Surrogate-model predictions for possibly hypothetical materials

Task: estimate the ML-r2SCAN+rVV10 with HSE06 band edges result for a film of rhombohedral KErS2(10-14) on hexagonal AlN(10-10) (remark: 4f levels left out).
Answer: conduction offset (film less substrate) -1.9 eV

Task: estimate the ML-r2SCAN+rVV10 with HSE06 band edges result for a film of cubic Li2Se(110) on HfO2(110) [Pca21].
Answer: conduction offset (film less substrate) -0.1 eV

Task: estimate the ML-r2SCAN+rVV10 with HSE06 band edges result for a film of tetragonal TlSe(211) on orthorhombic MoO3(100).
Answer: conduction offset (film less substrate) 0.2 eV

Q: What does ML-r2SCAN+rVV10 with HSE06 band edges give for a film of orthorhombic Bi2TeO5(100) on tetragonal MgTa2O6(101)?
A: The conduction offset (film less substrate) is -0.6 eV.

Q: What does ML-r2SCAN+rVV10 with HSE06 band edges give for a film of trigonal Si3N4(10-10) on tetragonal CuInSe2(110)?
A: The conduction offset (film less substrate) is 4.1 eV.

Q: What does ML-r2SCAN+rVV10 with HSE06 band edges give for a film of orthorhombic RuGa2(111) on cubic BaZrO3(100)?
A: The conduction offset (film less substrate) is -0.6 eV.

Task: estimate the ML-r2SCAN+rVV10 with HSE06 band edges result for a film of orthorhombic GeS(001) on orthorhombic RuAs2(010), lattice match 3.
Answer: conduction offset (film less substrate) 1.0 eV

Task: estimate the ML-r2SCAN+rVV10 with HSE06 band edges result for a film of tetragonal Na2HgO2(001) on hexagonal CaIn2P2(0001), lattice match 2.
Answer: conduction offset (film less substrate) -0.2 eV

Task: estimate the ML-r2SCAN+rVV10 with HSE06 band edges result for a film of cubic MgAl2O4(110) on cubic GaP(110).
Answer: conduction offset (film less substrate) 1.5 eV

Q: What does ML-r2SCAN+rVV10 with HSE06 band edges give for R3m BaTiO3(11-20) on Pbcn MgTe2O5(001)?
A: The conduction offset (film less substrate) is -1.3 eV.

Task: estimate the ML-r2SCAN+rVV10 with HSE06 band edges result for a film of cubic NbFeSb(110) on monoclinic Bi2In4S9(100).
Answer: conduction offset (film less substrate) 0.3 eV

Task: estimate the ML-r2SCAN+rVV10 with HSE06 band edges result for a film of rhombohedral MoS2(0001) on cubic Rb2Te(111).
Answer: conduction offset (film less substrate) -1.8 eV

Q: What does ML-r2SCAN+rVV10 with HSE06 band edges give for a film of tetragonal MgF2(100) on rhombohedral Cs2O(0001), lattice match 2?
A: The conduction offset (film less substrate) is -0.8 eV.

Q: What does ML-r2SCAN+rVV10 with HSE06 band edges give for P-3m1 La2O2Se(0001) on Fm-3m SrO(100)?
A: The conduction offset (film less substrate) is -0.4 eV.

Q: What does ML-r2SCAN+rVV10 with HSE06 band edges give for F-43m InSb(110) on R-3m Bi2Te2S(0001)?
A: The conduction offset (film less substrate) is 0.6 eV.

Q: What does ML-r2SCAN+rVV10 with HSE06 band edges give for a film of tetragonal LaOBr(001) on orthorhombic Pb2OClF(001)?
A: The conduction offset (film less substrate) is 1.5 eV.

Task: estimate the ML-r2SCAN+rVV10 with HSE06 band edges result for Fm-3m SrF2(110) on F-43m CdSe(110).
Answer: conduction offset (film less substrate) 3.6 eV

Q: What does ML-r2SCAN+rVV10 with HSE06 band edges give for Amm2 BaTiO3(010) on Pnma SrCO3(101)?
A: The conduction offset (film less substrate) is -2.2 eV.

Q: What does ML-r2SCAN+rVV10 with HSE06 band edges give for a film of tetragonal ThOTe(001) on tetragonal CuGaS2(101)?
A: The conduction offset (film less substrate) is -1.3 eV.

Q: What does ML-r2SCAN+rVV10 with HSE06 band edges give for a film of orthorhombic Si2N2O(100) on hexagonal GaS(0001)?
A: The conduction offset (film less substrate) is 1.2 eV.

Q: What does ML-r2SCAN+rVV10 with HSE06 band edges give for a film of cubic GeTe(100) on tetragonal Ag2BaGeS4(001)?
A: The conduction offset (film less substrate) is -0.3 eV.

Task: estimate the ML-r2SCAN+rVV10 with HSE06 band edges result for a film of rhombohedral CdCl2(0001) on hexagonal ZnS(0001)B [4H polytype], lattice match 2.
Answer: conduction offset (film less substrate) -0.6 eV

Task: estimate the ML-r2SCAN+rVV10 with HSE06 band edges result for a film of triclinic HfZrO4(001) [baddeleyite (001)] on trigonal Ge2As2Te5(0001).
Answer: conduction offset (film less substrate) 1.9 eV

Task: estimate the ML-r2SCAN+rVV10 with HSE06 band edges result for a film of cubic ZnAl2S4(100) on orthorhombic MoO3(100).
Answer: conduction offset (film less substrate) 2.3 eV

Q: What does ML-r2SCAN+rVV10 with HSE06 band edges give for I4/mmm CsAuCl3(100) on P3121 Te(10-10), fit 2?
A: The conduction offset (film less substrate) is -0.6 eV.

Task: estimate the ML-r2SCAN+rVV10 with HSE06 band edges result for a film of cubic CuI(110) on InSe(0001) [P63/mmc].
Answer: conduction offset (film less substrate) 1.7 eV

Task: estimate the ML-r2SCAN+rVV10 with HSE06 band edges result for a film of tetragonal AgAlTe2(101) on tetragonal BaTiO3(100).
Answer: conduction offset (film less substrate) 1.4 eV

Q: What does ML-r2SCAN+rVV10 with HSE06 band edges give for Fm-3m PbTe(100) on P-3m1 Ge2Sb2Te5(0001)?
A: The conduction offset (film less substrate) is 0.1 eV.

Task: estimate the ML-r2SCAN+rVV10 with HSE06 band edges result for Fm-3m KCl(110) on Fm-3m ThO2(111).
Answer: conduction offset (film less substrate) -0.3 eV

Task: estimate the ML-r2SCAN+rVV10 with HSE06 band edges result for Immm Rb2PtS2(011) on P63/mmc MoSe2(0001).
Answer: conduction offset (film less substrate) 1.6 eV

Task: estimate the ML-r2SCAN+rVV10 with HSE06 band edges result for a film of orthorhombic SrCaGe(001) on cubic InAs(110).
Answer: conduction offset (film less substrate) 1.0 eV

Q: What does ML-r2SCAN+rVV10 with HSE06 band edges give for a film of cubic BeS(110) on tetragonal ZrO2(001)?
A: The conduction offset (film less substrate) is 0.9 eV.